amorphous Hf47Ta44Al9 oxide
functional: ML-r2SCAN+rVV10
remark: a learned potential made the glass
tensile modulus: 121 GPa

melt-quenched amorphous Ge0.26As0.59Te0.15
functional: ML-r2SCAN+rVV10
remark: a learned potential made the glass
tensile modulus: 33.6 GPa

melt-quenched amorphous In0.04Ge0.58Se0.38
functional: ML-r2SCAN+rVV10
remark: a learned potential made the glass
tensile modulus: 45.3 GPa

melt-quenched amorphous Zn0.5Nb0.23N0.09H0.18 (mass density 2.290 g cm⁻³)
functional: ML-r2SCAN+rVV10
remark: a learned potential made the glass
tensile modulus: 127 GPa

amorphous C63Si24N13 at 2.153 g/cm³
functional: ML-r2SCAN+rVV10
remark: a learned potential made the glass
tensile modulus: 167 GPa

amorphous Ga44Ir28In28 oxide
functional: ML-r2SCAN+rVV10
remark: a learned potential made the glass
tensile modulus: 100 GPa

amorphous Ga27Se73
functional: ML-r2SCAN+rVV10
remark: a learned potential made the glass
tensile modulus: 22.5 GPa

melt-quenched amorphous aluminum boron lanthanum oxynitride (B/(Al+B+La) = 0.34, La/(Al+B+La) = 0.22, N/(N+O) = 0.38)
functional: ML-r2SCAN+rVV10
remark: a learned potential made the glass
tensile modulus: 103 GPa